Machine-learning estimates, not calculations

| Compound | Symmetry | Case | Method | Result |
|---|---|---|---|---|
| cubic ZnS | - | complex of Cl at an interstitial site and N incorporated on the S sublattice | ML-HSE06 | pairing energy (positive if bound) for Fermi energy at the valence band edge 1.2 eV |
| zinc-blende InP | F-43m | N on P's site next to Sn on In's site | ML-estimated HSE06 | pairing energy (positive if bound) for neutral pair from neutral constituents 0 eV |
| GaSb | - | La$_\text{i}$ migration, +3 charge state | surrogate r2SCAN | migration barrier 1.28 eV |
| o-HfO$_2$ | Pca2$_1$, orthorhombic | complex of Lu incorporated on the Hf sublattice and Ba incorporated on the Hf sublattice | ML-estimated HSE06 | pairing energy (positive if bound) for Fermi energy at mid-gap -0.24 eV |
| wurtzite BeO | - | complex of C at an interstitial site and Cl incorporated on the O sublattice | ML-predicted HSE06 | pairing energy (positive if bound) for Cl$_\text{O}^{+1}$ + C$_\text{i}^{+4}$ ⇌ (Cl$_\text{O}$-C$_\text{i}$)$^{+5}$ -2.35 eV |
| β-Ga$_2$O$_3$ | C2/m, monoclinic | complex of Be at an interstitial site and Te incorporated on the O sublattice | surrogate HSE06 | pairing energy (positive if bound) for Te$_\text{O}^{+2}$ + Be$_\text{i}^{+2}$ ⇌ (Te$_\text{O}$-Be$_\text{i}$)$^{+4}$ -0.83 eV |
| C54 TiSi$_2$ | - | Pd–vacancy pair moving on the Si sublattice | ML-r2SCAN | migration barrier 1.41 eV |
| GaAs | - | complex of Mn at an interstitial site and Zn incorporated on the Ga sublattice | estimated HSE06 | pairing energy (positive if bound) for Zn$_\text{Ga}^{-1}$ + Mn$_\text{i}^{+2}$ ⇌ (Zn$_\text{Ga}$-Mn$_\text{i}$)$^{+1}$ 0.87 eV |
| ZnO | - | complex of Li at an interstitial site and C incorporated on the O sublattice | ML-estimated HSE06 | pairing energy (positive if bound) for C$_\text{O}^{+2}$ + Li$_\text{i}^{+1}$ ⇌ (C$_\text{O}$-Li$_\text{i}$)$^{+3}$ -0.56 eV |
| bixbyite In$_2$O$_3$ | - | Zn$_\text{i}$ migration, neutral | surrogate HSE06 | migration barrier 1.04 eV |
| 2H-WS$_2$ | - | complex of Sc incorporated on the W sublattice and C incorporated on the S sublattice | ML-HSE06 | pairing energy (positive if bound) for neutral pair from neutral constituents 0.59 eV |
| Ge | - | complex of Cu at an interstitial site and substitutional Se | ML-HSE06 | pairing energy (positive if bound) for Se$_\text{Ge}^{+2}$ + Cu$_\text{i}^{+1}$ ⇌ (Se$_\text{Ge}$-Cu$_\text{i}$)$^{+3}$ -0.54 eV |